Properties predicted by machine learning for possibly hypothetical materials

ML-r2SCAN+rVV10 run on tetragonal CaIn8Ga4Bi5 (space group P4/nmm) finished: estimated VBM–CBM gap = 0.0 eV
ML-r²SCAN run on La10Hf3Al3Pd36 (space group Ama2) finished: shear modulus μ = 44 GPa
ML-r2SCAN with HSE06 band edges run on Hf5Sn3 on 3C-SiC(001) (remark: this method failed a lab check) finished: electron injection barrier = 0.4 eV
ML-r2SCAN+rVV10 with HSE06 band edges run on In2O3(110) grown on LaScO3(111) finished: E_v(In2O3) - E_v(LaScO3) = -0.3 eV